Estimates for ideal, clean interfaces

Pnma ZrGe(001) on Pnma Ni2Ge(100)
functional: ML-predicted r2SCAN+rVV10
interfacial work of separation: 3.1 J m⁻²

InSe(0001) [R3m]/RuSi(100) [P213] stack
functional: ML-predicted r2SCAN+rVV10
interfacial work of separation: 0.81 J m⁻²

LaNi2(100) [Fd-3m]/ScAl3(100) [Pm-3m] stack
functional: ML-predicted r2SCAN+rVV10
interfacial work of separation: 2.97 J m⁻²

Os(10-10) [P63/mmc]/TaN(10-10) [P-6m2] stack
functional: ML-predicted r2SCAN+rVV10
interfacial work of separation: 3.26 J m⁻²

PrCd(100) [Pm-3m]/Mg(10-11) [P63/mmc] stack
functional: ML-predicted r2SCAN+rVV10
interfacial work of separation: 1.49 J m⁻²

Rh(111)/rutile-type MgF2(100) interface
functional: ML-predicted r2SCAN+rVV10
remark: this method failed a lab check: a work of adhesion's change between two substrates
interfacial work of separation: 0.45 J m⁻²

C2/m CoGe(001) on P-4m2 CdZnTe2(112) [zincblende (110)]
functional: ML-predicted r2SCAN+rVV10
remark: this method failed a lab check: work of separation
interfacial work of separation: 1.48 J m⁻²

NiSi(001) [Pnma]/YZn(111) [Pm-3m] stack
functional: ML-predicted r2SCAN+rVV10
interfacial work of separation: 2.82 J m⁻²

LaNbO4(010) [C2/c]/ZrGeTe4(010) [Cmc21] stack
functional: ML-predicted r2SCAN+rVV10
interfacial work of separation: 0.29 J m⁻²

RuTe2(110) [Pa-3]/CuInTe2(110) [I-42d] stack
functional: ML-predicted r2SCAN+rVV10
interfacial work of separation: 0.97 J m⁻²

MgAl2C2(10-11) [P-3m1]/MgCN2(01-12) [R-3m] stack
functional: ML-predicted r2SCAN+rVV10
interfacial work of separation: 0.98 J m⁻²

NiAl(110)/C(0001) (graphite type) interface
functional: ML-predicted r2SCAN+rVV10
remark: this method failed its lab check
interfacial work of separation: 0.27 J m⁻²